# Learned estimates of DFT results for possibly hypothetical materials (not simulated directly)

Calculations on GaZnAgS3 (space group Cc) with ML-DFT-HSE06 yield an estimated direct band gap of 2.41 eV.

With ML-r2SCANh, we obtain for Rh4O11As2 (space group P-1) an estimated direct band gap of 1.76 eV.

Calculations on MgPbSrTeO6 (space group P2_1) with ML-DFT-HSE06 yield an estimated direct band gap of 4.35 eV.

With ML-r2SCAN+rVV10, we obtain for ordered Cs0.5K0.5CdP (space group P-3m1) an estimated direct band gap of 0.68 eV.

With ML-DFT-HSE06, we obtain for KNiSF (space group Pnma) an estimated direct band gap of 2.87 eV.

Calculations on ordered Y2SiTe3.5S1.5 (space group I4_1/amd) with ML-DFT-HSE06 yield an estimated direct band gap of 1.39 eV.

Calculations on MoSrRa2O6 (space group C2/m) with ML-DFT-HSE06 yield an estimated direct band gap of 3.60 eV.

With ML-DFT-HSE06, we obtain for Ca5Na2Ir2O12 (space group P1) an estimated direct band gap of 2.00 eV.

Calculations on Cs2Mg3SiAs4 (space group C222) with ML-DFT-HSE06 yield an estimated direct band gap of 1.75 eV.

Calculations on PuPb2O4 (space group C2/c) with ML-DFT-HSE06 yield an estimated direct band gap of 2.72 eV.

Calculations on V2HgCeO8 (space group I-4m2) with ML-DFT-r2SCAN yield an estimated direct band gap of 1.89 eV.

Calculations on CdAgSBr (space group P-4m2) with ML-HSE06+D3 yield an estimated direct band gap of 2.00 eV.

Calculations on CaBa2H6 (space group P-6m2) with ML-DFT-r2SCAN yield an estimated direct band gap of 3.17 eV.

With ML-DFT-HSE06, we obtain for ordered K0.75Na0.25ScO2 (space group P2_1/c) an estimated direct band gap of 5.53 eV.

With ML-DFT-r2SCAN, we obtain for ordered In0.5Al0.5GdO3 (space group R3) an estimated direct band gap of 4.25 eV.

With ML-r2SCAN+rVV10, we obtain for Ra2HfS4 (space group I4/mmm) an estimated direct band gap of 1.38 eV.